## PdTe<sub>2</sub> contact to phosphorene monolayer
ML-r2SCAN+rVV10 with HSE06 band edges results
remark: this method failed a lab check
Schottky barrier height for electrons: 0.79 eV

## MnIn<sub>3</sub> intermetallic (space group P4<sub>2</sub>/mnm)
ML-r2SCAN meta-GGA results
remark: without LO-TO splitting
ω<sub>max</sub>(Γ): 214 cm⁻¹

## hafnium iron cobalt boride Hf<sub>6</sub>FeCo<sub>2</sub>B<sub>6</sub> (space group I2<sub>1</sub>2<sub>1</sub>2<sub>1</sub>)
ML-r2SCAN meta-GGA results
room-temperature resistivity: 49 μΩ·cm

## MgZr4SnC2 (space group P-6m2)
ML-r2SCAN meta-GGA results
Drude plasma frequency: 3.52 eV

## La<sub>x</sub>Bi<sub>1−x</sub>ScO<sub>3</sub> (x = 0.5)–BaSnO<sub>3</sub> heterointerface grown on KTaO<sub>3</sub>(001)
an ML model of a dielectric-dependent hybrid + SOC results
remark: this method failed a lab check
band offset CBM(BaSnO<sub>3</sub>) − CBM(La<sub>0.5</sub>Bi<sub>0.5</sub>ScO<sub>3</sub>): -1.77 eV

## a-Zr<sub>0.9</sub>Tm<sub>0.1</sub>O<sub>1.95</sub>/GaN heterojunction
ML-r2SCAN with hybrid band edges results
remark: a learned potential made the glass; this method failed a lab check; 4f levels left out
band offset CBM(Zr<sub>0.9</sub>Tm<sub>0.1</sub>O<sub>1.95</sub>) − CBM(GaN): 1.33 eV

## amorphous Al71Mo29 oxide
ML-r2SCAN with HSE06's shift results
remark: a learned potential made the glass; this method failed a lab check
estimated band gap energy by the Tauc method: 4.00 eV

## a-Zr<sub>0.6</sub>Ta<sub>0.4</sub>O<sub>2.2</sub>/3C-SiC heterojunction
ML-r2SCAN with hybrid band edges results
remark: a learned potential made the glass; this method failed a lab check
band offset CBM(Zr<sub>0.6</sub>Ta<sub>0.4</sub>O<sub>2.2</sub>) − CBM(3C-SiC): 1.62 eV